Estimates for ideal, clean interfaces

We ran estimated r2SCAN+rVV10 on Pmmn Cu3Sn(100) on Cmc21 Y3GaO6(110) (remark: this method failed a lab check: work of separation) and found that its work per unit area to separate the interface into two free surfaces is 0.88 J/m^2.
We ran estimated r2SCAN+rVV10 on the cubic Ca3BiN(110)/orthorhombic ScAlN2(110) [wurtzite (10-10)] interface and found that its work per unit area to separate the interface into two free surfaces is 1.56 J/m^2.
When Fm-3m Rh(100) on Pm-3m ZrRu(100) is calculated with estimated r2SCAN+rVV10, the work per unit area to separate the interface into two free surfaces is 5.53 J/m^2.
We ran estimated r2SCAN+rVV10 on the hexagonal YSi2(10-10)/rhombohedral NaScO2(10-14) interface (remark: this method failed a lab check: work of separation) and found that its work per unit area to separate the interface into two free surfaces is 0.73 J/m^2.
When the hexagonal Zr5Si3(0001)/orthorhombic Ag2BaSnS4(100) interface is calculated with estimated r2SCAN+rVV10 (remark: this method failed a lab check: work of separation), the work per unit area to separate the interface into two free surfaces is 2.46 J/m^2.
When R-3m MgB9N(0001) on Fdd2 PdF4(010) is calculated with estimated r2SCAN+rVV10, the work per unit area to separate the interface into two free surfaces is 6.37 J/m^2.
When Fd-3m YIr2(110) on Cmc21 Si2N2O(110) is calculated with estimated r2SCAN+rVV10 (remark: this method failed a lab check: work of separation), the work per unit area to separate the interface into two free surfaces is 2.44 J/m^2.
When the monoclinic MoO2(100)/tetragonal TaO2(100) interface is calculated with estimated r2SCAN+rVV10, the work per unit area to separate the interface into two free surfaces is 3.3 J/m^2.
We ran estimated r2SCAN+rVV10 on the rhombohedral PtTe(0001)/hexagonal NbSe2(0001) interface and found that its work per unit area to separate the interface into two free surfaces is 0.44 J/m^2.
When I4/mmm Ca4Bi2O(001) on I41/amd YPO4(110) is calculated with estimated r2SCAN+rVV10, the work per unit area to separate the interface into two free surfaces is 0.5 J/m^2.
When the hexagonal Zn(0001)/cubic ScSe(100) interface is calculated with estimated r2SCAN+rVV10, the work per unit area to separate the interface into two free surfaces is 1.01 J/m^2.
We ran estimated r2SCAN+rVV10 on the hexagonal Ti3SiC2(0001)/trigonal CaMg2Sb2(0001) interface (remark: this method failed a lab check: work of separation) and found that its work per unit area to separate the interface into two free surfaces is 2.21 J/m^2.
We ran estimated r2SCAN+rVV10 on the Au(001)/PdCoO2(01−12) interface (remark: this method has passed no lab check, and failed one on pairs that react) and found that its reversible work per unit area to separate the interface into two free surfaces is 1.56 J/m^2.
When Fm-3m ZrO2(110) on P-4m2 AlGaAs2(100) [zincblende (110)] is calculated with estimated r2SCAN+rVV10, the work per unit area to separate the interface into two free surfaces is 1.29 J/m^2.
When P63/mmc Nb2AlC(0001) on P-3m1 PtS2(0001) is calculated with estimated r2SCAN+rVV10 (remark: this method failed a lab check: work of separation), the work per unit area to separate the interface into two free surfaces is 2.99 J/m^2.
We ran estimated r2SCAN+rVV10 on the cubic LiTl(110)/cubic Cs2ZrCl6(110) interface (remark: this method failed a lab check: work of separation) and found that its work per unit area to separate the interface into two free surfaces is 0.27 J/m^2.